Values estimated by a neural network for materials that may not exist (not first-principles results)

ML-DFT-HSE06 run on InBiS3 (#62) finished: predicted energy gap = 2.19 eV
ML-DFT-HSE06 run on NbLi5O15 (#7) finished: predicted energy gap = 3.05 eV